Estimates for ideal, clean interfaces

surrogate r2SCAN+rVV10 gives Bi(01-12) on a Zr₅Al₃C(10-11) substrate a work of separation of 2.11 J m⁻².
surrogate r2SCAN+rVV10 gives Ta₂Ni(110) on a BaZrO₃(100) substrate (remark: this method failed a lab check: work of separation) a work of separation of 2.8 J m⁻².
surrogate r2SCAN+rVV10 predicts that Pt(110) on a Co₂MnGe(100) substrate has a work of separation of 4.9 J m⁻².
surrogate r2SCAN+rVV10 predicts that Fm-3m Au(100) on P42/mnm Ti2N(111) has a work of separation of 3.79 J m⁻².
surrogate r2SCAN+rVV10 predicts that β-W(110) on a Th₂N₂Te(101) substrate (remark: this method failed a lab check: work of separation) has a work of separation of 2.65 J m⁻².
surrogate r2SCAN+rVV10 predicts that ScAl₃(100) on a PbS(100) substrate (remark: this method failed a lab check: work of separation) has a work of separation of 1.67 J m⁻².
surrogate r2SCAN+rVV10 predicts that P-6m2 ZrTe(10-10) on C2/c CaAl4O7(11-1) (remark: this method failed a lab check: work of separation) has a work of separation of 0.29 J m⁻².
surrogate r2SCAN+rVV10 predicts that rhombohedral MoS₂(0001) on a SrAs(10-10) substrate has a work of separation of 0.68 J m⁻².
surrogate r2SCAN+rVV10 predicts that Ti₃Se₄(10-10) on a LaRh(010) substrate has a work of separation of 1.24 J m⁻².
surrogate r2SCAN+rVV10 predicts that Ir₂Si(001) on a SrNbO₃(101) substrate has a work of separation of 2.65 J m⁻².
surrogate r2SCAN+rVV10 predicts that TiNiSn(110) on a Sr₂SnS₄(100) substrate has a work of separation of 1.6 J m⁻².
surrogate r2SCAN+rVV10 predicts that SnSe(111) (Cmcm) on an AlSb(110) substrate has a work of separation of 0.62 J m⁻².
surrogate r2SCAN+rVV10 gives Pb(001) on Li3PO4(110) (lithiophosphate structure) (remark: this method failed a lab check: a work of adhesion's change between two substrates) a work of separation of 0.29 J m⁻².
surrogate r2SCAN+rVV10 gives the interface between Rh(111) and C-terminated antiperovskite-type Ti₃AlC(111) (remark: this method has passed no lab check, and failed one on pairs that react) a work of separation of 5.38 J m⁻².
surrogate r2SCAN+rVV10 gives hexagonal C(0001) on a BaAgSb(0001) substrate (remark: this method failed a lab check: work of separation) a work of separation of 0.39 J m⁻².
surrogate r2SCAN+rVV10 predicts that Im-3m Ta(110) on Pm-3m LaPb3(111) has a work of separation of 2.53 J m⁻².
surrogate r2SCAN+rVV10 gives Pd(100) on a Ti₂GaN(0001) substrate a work of separation of 5.62 J m⁻².
surrogate r2SCAN+rVV10 predicts that trigonal La₂O₃(01-11) on an AgScSe₂(0001) substrate has a work of separation of 0.99 J m⁻².
surrogate r2SCAN+rVV10 predicts that CuAu(110) on a MgI₂(01-11) substrate (remark: this method failed a lab check: work of separation) has a work of separation of 0.64 J m⁻².
surrogate r2SCAN+rVV10 predicts that P42/mnm TaO2(100) on Pm-3m KZnF3(110) (remark: this method failed a lab check: work of separation) has a work of separation of 1.17 J m⁻².
surrogate r2SCAN+rVV10 predicts that AgLaOS(001) on a ScPtSb(100) substrate has a work of separation of 1.51 J m⁻².
surrogate r2SCAN+rVV10 gives CuAu₃(110) on a Ba₃MgNb₂O₉(10-12) substrate (remark: this method failed a lab check: work of separation) a work of separation of 1.22 J m⁻².
surrogate r2SCAN+rVV10 predicts that ScGe(001) on an Ag₂F(10-10) substrate has a work of separation of 2.54 J m⁻².
surrogate r2SCAN+rVV10 gives TiGa₃(001) on a CrB(021) substrate a work of separation of 5.47 J m⁻².
surrogate r2SCAN+rVV10 predicts that the interface between Fe(110) and MgB-terminated aluminium diboride-type MgB₂(10−14) (remark: this method has passed no lab check, and failed one on pairs that react) has a work of separation of 3.44 J m⁻².
surrogate r2SCAN+rVV10 predicts that Nb₃Te₄(10-10) on a Sb(0001) substrate has a work of separation of 0.67 J m⁻².
surrogate r2SCAN+rVV10 gives ferroelectric orthorhombic HfO₂(100) on a PbTi₃O₇(101) substrate a work of separation of 1.23 J m⁻².
surrogate r2SCAN+rVV10 predicts that F-43m CuI(110) on P-62m SrP(10-10) has a work of separation of 0.9 J m⁻².
surrogate r2SCAN+rVV10 predicts that NiSb(10-10) on a TiSi₂(111) (Fddd) substrate has a work of separation of 1.71 J m⁻².
surrogate r2SCAN+rVV10 gives Pmmn Cu3Ge(100) on Fm-3m Cs2GeF6(111) (remark: this method failed a lab check: work of separation) a work of separation of 0.25 J m⁻².
surrogate r2SCAN+rVV10 gives PrHg(111) on a CuBSe₂(103) substrate (remark: this method failed a lab check: work of separation) a work of separation of 2.04 J m⁻².
surrogate r2SCAN+rVV10 gives TmTl(110) on a LiB₃O₅(100) substrate (remark: this method failed a lab check: work of separation) a work of separation of 1.24 J m⁻².